Values estimated by a neural network (not first-principles results).

At the ML-DFT (r2SCAN) level, Na3AsS4 (Pmn21) shows an energy separation between the two highest valence bands of 0.003 eV. At the ML-DFT (r2SCAN) level, MoAl2O6 (P42/mnm, #136) shows a refractive index anisotropy (Δn) of 0.131. According to ML-DFT (r2SCAN), Ga16Mg4YLa3 (P2/m, #10) has a C13 of 39 GPa. According to ML-r2SCAN+rVV10 shifted to the HSE06 gap, ordered Rb0.8Na1.2SbBr5 (Pna21, #33) has an absorption threshold for vertical transitions at α = 10 μm⁻¹ of 3.37 eV. According to ML-DFT (r2SCAN), OsNa2Fr3O6 (C2/m, #12) has a formation energy with SOC of -1.44 eV per atom. At the ML-DFT (r2SCAN) level, Nb3ReC (Cmcm) shows a CIE L* of 79.9. According to ML-r2SCAN shifted to the HSE06 gap, BaO2 (I4/mmm, #139) has a no(589 nm) of 1.81. At the ML-r2SCAN+rVV10 level, S12H8N2Lu2Pd4 (P-1, #2) shows a C33 of 59 GPa. At the ML-DFT (r2SCAN) level, SrKBr3 (P21/m, #11) shows a r2SCAN-calculated gap in the absence of spin-orbit effects of 4.97 eV. According to ML-hybrid DFT (HSE06), CaZn2MnF8 (I-4) has an estimated min. direct gap of 5.52 eV. According to ML-r2SCAN+U, NbGaMnO6 (P42nm, #102) has an energy advantage of parallel spin alignment over the best alternative arrangement of -2 meV per magnetic atom. At the ML-DFT (r2SCAN) level, PdCu4Ga4Y6 (P4/nmm, #129) shows a Pugh ratio (K/G) of 2.13. According to ML-r2SCAN+rVV10, the (12-31) surface plane of Cu2MgP2 (P-3m1, #164) has a scalar surface stress ½ Tr f (positive if tensile) of 0.51 N/m. At the ML-DFT (r2SCAN) level, Ni2KO3 (R-3m, #166) shows an Eb (hole polaron) of 84 meV. According to ML-r2SCAN+rVV10, O4H2BrClN2 (Pnma, #62) has an energy separation between the two highest valence bands of 0.001 eV. At the ML-DFT (r2SCAN) level, GaV4C2S (P-6m2, #187) shows a dip reflectance of 44.1 %.